Output of a DFT surrogate for known or invented materials.

Calculations on 2L-BiTe₂ with ML-r2SCAN+rVV10 (remark: this method failed a lab check) yield a work of separation of 0.355 J/m².
With ML-DFT (r2SCAN), we obtain for LaAu₂Al₄Ge [P4/nmm, no. 129] a resistivity at 300 K of 18.1 μΩ cm.
Calculations on YZr₂O₄ [P4/nmm, no. 129] with ML-DFT (r2SCAN) yield a formation energy of -3.31 eV per atom.
With ML-DFT (r2SCAN), we obtain for SrMg₂In₁₇Ga₂Sn₂ [P4/mmm, no. 123] a bulk modulus of 41.7 GPa.